Surrogate-model predictions for possibly hypothetical materials (not calculations).

ML-r2SCANh predicts that Cu2ZnTiTeSe3 [P1] has a static dielectric constant ε_0 of 11.6.

ML-r2SCAN gives SbO2F [Cc] a static dielectric constant ε_0 of 11.5.

ML-r2SCAN+U and HSE06 gives Mg4V2O9 [P-3c1] a static dielectric constant ε_0 of 17.3.

ML-r2SCAN+U, with HSE06's ε∞ predicts that Mn5Ni5Sn2P12Se24O24 [P-1] has a static dielectric constant ε_0 of 8.1.

ML-r2SCAN predicts that Cu2ZnGeO4 [Pc] has a static dielectric constant ε_0 of 11.8.

ML-r2SCAN and r2SCAN+rVV10 gives K3SbO3 [P2_13] a static dielectric constant ε_0 of 6.9.

ML-r2SCAN predicts that PbGaO(BO3) [Pccn] has a static dielectric constant ε_0 of 13.2.

ML-r2SCAN+U+rVV10 and HSE06 predicts that caesium cadmium fluoride (CsCdF3) [P6_3/mmc] has a static dielectric constant ε_0 of 7.7.

ML-r2SCANh predicts that YInRh2O6 [Pmc2_1] has a static dielectric constant ε_0 of 17.1.

ML-r2SCAN+U, with HSE06's ε∞ gives AgMnTaO4 [Pnma] a static dielectric constant ε_0 of 24.6.

ML-HSEsol predicts that PbAs2O4 [P42/mbc] has a static dielectric constant ε_0 of 11.3.

ML-r2SCAN+U and HSE06 gives Ca2RuAlO6 [C2/m] a static dielectric constant ε_0 of 22.1.

ML-r2SCAN+rVV10, with HSE06's ε∞ predicts that HgSnSe [R3m] has a static dielectric constant ε_0 of 12.2.

ML-r2SCAN predicts that Rb3VOs2O12 [Pbcn] has a static dielectric constant ε_0 of 7.1.

ML-r2SCAN gives SnPtC2O6 [R-3c] a static dielectric constant ε_0 of 18.3.

ML-r2SCAN and r2SCAN+rVV10 predicts that CsNa2Cu4P7S22 [P1] has a static dielectric constant ε_0 of 7.7.

ML-r2SCAN predicts that silver orthoarsenate (Ag3AsO4) [C2/c] has a static dielectric constant ε_0 of 9.9.

ML-r2SCAN predicts that Zn10Si2Ge3Se20 [P1] has a static dielectric constant ε_0 of 9.8.

ML-r2SCAN predicts that ZnGd4Ge5O17 [P2_1/m] has a static dielectric constant ε_0 of 11.0.

ML-r2SCAN predicts that Pb4TiO6 [Cc] has a static dielectric constant ε_0 of 21.2.

ML-r2SCAN predicts that ScNb5Bi24O47 [P-1] has a static dielectric constant ε_0 of 45.2.

ML-r2SCAN+U, with HSE06's ε∞ predicts that Fe2S3 [R-3c] has a static dielectric constant ε_0 of 31.0.

ML-r2SCAN and r2SCAN+rVV10 gives Sn2SiS4 [P2_1/c] a static dielectric constant ε_0 of 24.5.

ML-r2SCAN+U and HSE06 gives V6Si4O17 [I-4] a static dielectric constant ε_0 of 10.6.